Machine-learning estimates, not calculations

When Be(i) diffusion in zinc-blende boron arsenide in F-43m, No. 216 (q=0) is calculated with estimated r2SCAN, the migration barrier is 1.07 eV.